Surrogate-model predictions

Task: estimate the estimated HSE06 result for Sr migration by the interstitial mechanism in HfO2 in Pca21 (polar orthorhombic, charge +2).
Answer: long-range migration barrier 2 eV

Q: What does ML-estimated r2SCAN give for vanadium migration by the interstitial mechanism in C in Fd-3m (diamond-cubic, charge +2)?
A: The migration barrier is 2.45 eV.